Al<sub>11</sub>In<sub>6</sub>Cu<sub>11</sub> (Immm, No. 71) by ML-r2SCAN -> interband contribution to ε<sub>2</sub> at 1.25 eV 45.9